Approximate values from a learned model (not simulated directly):

ML-r²SCAN+rVV10 run on ordered Mg0.5Cd0.5Te (space group Pmc21, orthorhombic), pair of Cd_Mg and Mg_Cd antisite defects, charge: 0 finished: defect formation energy E_form of a closely spaced antisite pair = 0.01 eV
ML-GW (G0W0@HSE06) run on La2Ag6Te4Se11 (space group P63mc) finished: estimated band gap = 1.41 eV
ML-DFT (r2SCAN) run on amorphous Ga-H (42 at.% H, balance Ga, density 2.090 g/cm³) (remark: a learned potential made the glass) finished: ε(0) = 16.2
ML-DFT (r2SCAN) run on Fe-Pd-Zr-B glass (24 at.% Pd, 11 at.% Zr and 3 at.% B, balance Fe) (remark: a learned potential made the glass) finished: energy of formation from the elements = -0.01 eV atom⁻¹
ML-DFT (r2SCAN) run on Ti4N3 (space group R-3m) finished: bulk elastic modulus = 235 GPa
ML-r²SCAN+rVV10 with HSE06 band edges run on SnSe(010) [Cmcm]/CuInO2(01-12) heterointerface finished: valence band offset ΔE_v (positive if lower in CuInO2) = 1.01 eV
an ML model of a dielectric-dependent hybrid with spin–orbit coupling run on AgNbO3/KNbO3 interface on a (001) Ba0.5Sr0.5Zr0.25Sn0.75O3 substrate (remark: this method failed a lab check) finished: conduction band offset ΔE_c (positive if lower in AgNbO3) = 0.03 eV
ML-hybrid DFT (HSE06) run on K3As (tripotassium arsenide) (space group P63/mmc, hexagonal) finished: estimated band gap = 0.63 eV
ML-r²SCAN+rVV10 run on rubidium potassium silver phosphide (Rb2K3AgP2) (space group P63/mmc, hexagonal), pair of K_Ag and Ag_K antisite defects, charge: 0 finished: defect formation energy E_form of a closely spaced antisite pair = 1.53 eV
ML-DFT (r2SCAN) run on sodium cadmium uranium nitride (Na4CdU3N8) (space group R-3m, rhombohedral) finished: estimated band gap = 1.25 eV
ML-DFT (r2SCAN) run on amorphous Ge-S-Te-Sb (27 at.% S, 23 at.% Te and 6 at.% Sb, balance Ge) (remark: a learned potential made the glass) finished: ε(0) = 25.1
ML-r²SCAN+rVV10 with HSE06 band edges run on HoN(100)/TlBiS2(10-11) heterointerface (remark: 4f levels left out) finished: valence band offset ΔE_v (positive if lower in TlBiS2) = 0.14 eV
ML-r²SCAN on a learned potential's paths run on BeP2 (beryllium diphosphide) (space group P21/c, monoclinic), beryllium vacancy diffusion, ion charge: 2, path: the easiest finished: diffusion energy barrier = 2.27 eV
ML-DFT (r2SCAN) run on amorphous Al2O3–crystalline V3NbC4 interface, with 7 interfacial O atoms per nm² (remark: a learned potential made the glass) finished: unrelaxed work of separation = 2.03 J m-2
ML-r²SCAN+rVV10 run on lithium magnesium tin telluride (Li2MgSnTe4) (space group I-42m, tetragonal), temperature: 300 finished: lattice contribution to the thermal conductivity at 300 K (directional average, single isotope per element, r2SCAN + BTE) = 4.5 W/(m K)
ML-DFT (r2SCAN) run on rubidium cobalt rhodium sulfide (RbCoRhS3) (space group P21/m, monoclinic), (100)-oriented surface finished: valence band maximum below the vacuum level = 2.34 eV
ML-r²SCAN+rVV10 run on LaPO4(001) with a Pd(111) overlayer (remark: this method failed a lab check) finished: reversible work per unit area to separate the interface into two free surfaces = 0.86 J m-2
an ML model of a dielectric-dependent hybrid with spin–orbit coupling run on Sr0.5Pb0.5TiO3/PbTiO3 interface on a (001) BaZr0.25Ge0.75O3 substrate (remark: this method failed a lab check) finished: conduction band offset ΔE_c (positive if lower in Sr0.5Pb0.5TiO3) = -0.11 eV
ML-r²SCAN+rVV10 run on cesium erbium indium bromide (Cs2ErInBr6) (space group C2/c, monoclinic) finished: ΔH_f = -1.84 eV atom⁻¹
ML-SCAN run on strontium samarium aluminum oxide (SrSmAl3O7) (space group Cmm2, orthorhombic) finished: ΔH_f = -3.44 eV atom⁻¹
ML-r²SCAN+rVV10 with HSE06 band edges run on monolayer PtTe2 on Ru(11-20) (remark: this method failed a lab check) finished: n-type SBH = 1.21 eV
ML-r²SCAN+rVV10 with HSE06 band edges run on MgCl2(0001)/Si(100) heterointerface finished: valence band offset ΔE_v (positive if lower in Si) = -3.96 eV
ML-r²SCAN+rVV10 run on YAgI3Br (space group Pmn21, orthorhombic) finished: conduction-band effective mass = 1.38 m_e
ML-r²SCAN with HSE06's shift run on amorphous Zr-Bi-Ti-O (cation ratio Zr:Bi:Ti = 72:16:12) (remark: a learned potential made the glass; this method failed a lab check) finished: estimated Tauc bandgap E_g = 4.13 eV